Estimates, from a fitted model

ML-estimated modulus of compression [GPa]:
Cr1.21Hf0.06Te1.94, 43.5
Ge0.96Ga0.04Te, 36.5
TeGeO4, 40.0
CrFeCoIr, 208
NiH2SeS5, 21.1
Hf0.04Zr0.96P2O7, 89
TiGeO4, 215
In12Se (R-3m), 39.2
ZnSiSb2, 59
AlZn2SbN4, 158
Ge0.06Ti0.94BrO, 31.8
Cd2.98Y0.02Sb2, 44.9
Pd2SiTl, 108
NiIF, 28.5
CuCd2S3, 67
Ho3ScGa2S9, 76